About these data: all values are estimated by a machine-learned model of the named method and are neither calculated nor measured. Some random noise has been added.

We report the ML-predicted r2SCAN+rVV10 interfacial work of separation (both surfaces relaxed, impurity retained by the one that binds it more strongly) for FeSi-type RhSi(001) covered first with a sheet density of 5.7e14 Al atoms per cm² and then with W(110) (remark: this method has passed no lab check, and failed one on pairs that react) as about 3.5 J/m2.
With ML-predicted r2SCAN+rVV10, the relaxed work of separation (impurity left on the energetically preferred surface) for a film of Ca(111) on N-ended Ta2N(11-21) (ε-Fe2N structure) with 2.9 Cr atoms per square nanometre at the interface (remark: this method has passed no lab check, and failed one on pairs that react) is 1.93 J/m².
As for the TiN(001)/rhenium diboride-type ReB2(11-20) stack with F at a dose of 8.0e14 cm^-2 between the layers (remark: not checked against measurements), the relaxed work of separation with ML-predicted r2SCAN comes out at 0.5 J/m2.
The entry for RuAl(110) in contact with rhombohedral perovskite-type LaAlO3(10-14) across an interface containing Al at 0.17 monolayer coverage (remark: this method failed a lab check: a work of adhesion's change between two substrates) records the ML-predicted r2SCAN+rVV10 relaxed interfacial work of separation as 1.6 J/m².
For a system consisting of Cu(111) in contact with B-ended aluminium diboride-type MgB2(10-14) across an interface containing 1/3 ML of H (remark: not checked against measurements), the ML-predicted r2SCAN film-substrate work of separation (including relaxation, with the impurity remaining on the surface where it is more stable) is 1.6 J/m2.
The predicted relaxed work of adhesion for the In(101)/X1 oxyorthosilicate-type La2SiO5(-101) stack with a sheet density of 3.5e14 N atoms per cm² between the layers (remark: this method failed a lab check: a work of adhesion's change between two substrates), using ML-predicted r2SCAN+rVV10, is 0.8 J/m2.
For the interface between In(101) and LiNbO3(11-20) (lithium niobate structure) containing 3.7 atoms/nm² of Cl (remark: not checked against measurements), we find the ML-predicted r2SCAN relaxed separation work to be about 0.7 J/m2.
For the Au(001)/NaCl(001) (rock salt structure) interface with 1.2e15 Cr atoms per square centimetre (remark: this method failed a lab check: a work of adhesion's change between two substrates), the relaxed work of separation expected from ML-predicted r2SCAN+rVV10 is 0.7 J/m².
[ML-predicted r2SCAN+rVV10] The work of separation (relaxed separated slabs minus the joined interface, per unit area, with the impurity on its preferred side) for CuZn(110) on ZrN(001) (rock salt structure) with N at 5.3 atoms per nm² between them (remark: this method has passed no lab check, and failed one on pairs that react) is about 2.6 J/m².
Checked the ML-predicted r2SCAN relaxed separation energy per unit area for the Ir(001)/IrO2(110) (rutile structure) interface with a sheet density of 7.5e14 N atoms per cm² (remark: not checked against measurements) and got 0.59 J/m².
